# Neural-network predictions for known or invented materials

ML-r²SCAN+rVV10 gives hexagonal InGaO3 (11-20) deposited on tetragonal BaS3 (101) (remark: this method failed a lab check) a work of interfacial separation of 0.9 J/m2. ML-r²SCAN+rVV10 with HSE06 band edges gives the rhombohedral KLuS2 (0001)/rock-salt MgO (100) interface a VBO (KLuS2 − MgO) of 4.0 eV.